- Cu6Ga3Rh9TaY8 (R3m): ML-DFT-r2SCAN compression modulus 125 GPa
- rubidium platinum germanide (RbPt4Ge4) (P4/mmm): ML-DFT-r2SCAN E_f -0.4 eV per atom
- amorphous Si30.8Ta2.5Sc2.1O51.7N12.9: ML-DFT-r2SCAN (remark: a learned potential made the glass) energy of formation -2.5 eV per atom
- amorphous Hf59Ti33B8 oxide: ML-r²SCAN+rVV10 (remark: a learned potential made the glass) mass density (ρ) 7.3 g/cc
- V(110)–LiYF4(101) interface: ML-r²SCAN+rVV10 with HSE06 band edges electron injection barrier 3.4 eV
- Cd2HgSe10Te5Zn12 (P1), (110) facet: ML-DFT-r2SCAN E_surf 0.3 J/m^2
- indium gallium aluminum antimonide (InGaAlSb3) (Imm2), Si_Al defect: ML-r²SCAN+rVV10 with HSE06 band edges (remark: further charges may be stable) trap level Et − Ev (+/0) 0.9 eV
- amorphous Hf0.8Al0.2O1.16N0.5 on a Si substrate: ML-r²SCAN with hybrid band edges (remark: a learned potential made the glass; this method failed a lab check) conduction band offset (CBO, Hf0.8Al0.2O1.16N0.5 minus Si) 1.0 eV
- amorphous Na27.2Hf15.8Ga4.8O52.3: ML-r²SCAN+rVV10 (remark: a learned potential made the glass) E 70 GPa
- thulium chromium carbide (Tm2CrC3) (R-3m): ML-r²SCAN+rVV10 (remark: 4f levels left out) estimated band gap 0.0 eV
- amorphous Si13.1Nb13.1Zr5O68.8: ML-r²SCAN with HSE06's shift (remark: a learned potential made the glass; this method failed a lab check) estimated Tauc gap energy ET 4.6 eV
- rubidium chromium selenide (RbCr3Se3) (P63/m): ML-DD-RSH-CAM with spin-orbit coupling estimated band gap 2.2 eV